Learned estimates of DFT results for known or invented materials (not simulated directly):

When La2HfZrTa2Ir4 [P4/mmm] is calculated with ML-DFT-r2SCAN, the E_f is -0.72 eV/atom.
We ran ML-DFT-HSE06 on V on Hf's site in HfO2 [Pca21] (remark: further charges may be stable) and found that its (+/0) defect level above the top of the valence band is 1.68 eV.
When Co3 Ge2 In1 [P6/mmm, No. 191] is calculated with ML-DFT-r2SCAN, the average linear thermal expansion coefficient at room temperature is 11.1 ppm/°C.
We ran ML-DFT-HSE06 on Ba1 Bi3 Ir1 [Pmn2_1, No. 31] and found that its predicted bandgap is 0.00 eV.
We ran ML-r2SCAN with hybrid band edges on an a-Zr0.9Mg0.1O1.9/GaN stack (remark: a learned potential made the glass; this method failed a lab check) and found that its CBO (Zr0.9Mg0.1O1.9 relative to GaN) is 1.38 eV.
We ran ML-r2SCAN+U on Cu2 O2 Rb1 Tl1 [P-4m2, No. 115] and found that its K0 is 25.1 GPa.
We ran ML-r2SCAN+rVV10 with HSE06 band edges on 1L GeS on an Ag(100) electrode (remark: this method failed a lab check) and found that its barrier height ΦBn is 0.78 eV.
When the (001) surface plane of O8 Ra6 Th1 [Fm-3m, No. 225] is calculated with ML-DFT-r2SCAN, the ionization potential is 3.00 eV.